Estimated by a model fitted to DFT

crystal, method, remark, separation work [J/m2]
Ce(111) on BeO(11−20) (wurtzite structure), ML-r²SCAN+rVV10, this method failed a lab check: a work of adhesion's change between two substrates, 1.06